# Output of a DFT surrogate for materials that may not exist

Calculations on amorphous Si$_{0.82}$La$_{0.18}$O$_{1.486}$N$_{0.283}$ with an ML model of a learned potential yield a ρ of 3.19 g/cm3.
Calculations on amorphous Al$_{5}$Te$_{24}$Se$_{71}$ with ML-r2SCAN+rVV10 (remark: a learned potential made the glass) yield a modulus of elasticity of 15.1 GPa.